Surrogate-model predictions

At the ML-estimated r²SCAN+rVV10 level, hexagonal YCu₅(0001) on a fcc Cu(100) substrate shows a W_sep of 3.46 J m-2.
At the ML-estimated r²SCAN+rVV10 level, tetragonal BaTiO₃(100) on a rhombohedral NaInSe₂(101̄1) substrate shows a W_sep of 0.76 J m-2.
At the ML-estimated r²SCAN+rVV10 level, cubic ZrC(100) on a rhombohedral Ba₂PCl(101̄4) substrate (remark: this method failed a lab check: work of separation) shows a W_sep of 1.05 J m-2.
According to ML-estimated r²SCAN+rVV10, CsCl-type HoRh(100) on a tetragonal Ti₅Se₄(110) substrate has a W_sep of 2.35 J m-2.